Estimates, from a fitted model

For each compound: ML-estimated shear modulus [gigapascals]; ML-estimated thermal conductivity [W m⁻¹ K⁻¹]
Zn₀.₉₉Ca₀.₀₁F₂: 37.4 6.5
CrGe₂: 85 3.87
CrNi: 109 49.3
Rb₂Ba₃CdCl₁₀: 11.3 0.58
CeNi₃Mn₂: 47.6 16.5
RbIr₂F₇: 24.8 2.07
Cs₂NaAlP₂: 13.5 0.91
HgSbF₄: 11.5 0.68
trigonal Mg₀.₉₉Mn₀.₀₁O₂H₂ (P3̄m1): 37.0 15.7
orthorhombic Co₃Al (Pnma): 64 38.4
TaGe₀.₁₄₇C₀.₈₃₃: 158 21.3
Zn₀.₇₄Fe₀.₁₈Mg₀.₀₅₆Cd₀.₀₂₄Al₁.₉₉Se₄: 23.7 2.43
Zr3AlC (Pm-3m): 84 18.4
Zn(AsH6)2: 6.5 2.41
Ca₄Sb₃: 22.0 1.21
Ca₀.₀₇₆₉Fe₀.₄₀₇₇Si₀.₄₉₄₈Ge₀.₀₂₀₆: 108 4.41